crystal	symmetry	theory	result
Pnma Ir$_2$Si(100)/F$\bar{4}$3m GaAs(100) junction	-	ML-r2SCAN+rVV10	interface dipole -0.58 eV
InRb$_5$Ge$_8$	No. 166	ML-DFT-r2SCAN	estimated V(dE_g/dV) 0.29 eV
C2/m Ga$_2$O$_3$(100)/P6$_3$/mmc MoSe$_2$(0001) junction	-	ML-r2SCAN+rVV10 with HSE06 band edges	electron barrier from MoSe$_2$ into Ga$_2$O$_3$ 0.16 eV
Bi$_3$CaS$_4$	No. 47	ML-DFT-r2SCAN	reflectance at a wavelength of 633 nm 33.7 %
ScCaCl$_5$	No. 15	ML-r2SCAN+U	F$_{vib}$(600 K) -164 meV per atom
MnS$_2$TiO$_6$	No. 146	ML-r2SCAN+U	stiffness matrix element C$_{12}$ 46 GPa
Rb3KTl4Cl8	R-3m	ML-r2SCAN+rVV10 shifted to the HSE06 gap	optical anisotropy Δn (589 nm) 0.0045
Al$_2$CuPSb$_4$	No. 121	ML-r2SCAN+rVV10	estimated minimum direct band gap 0.67 eV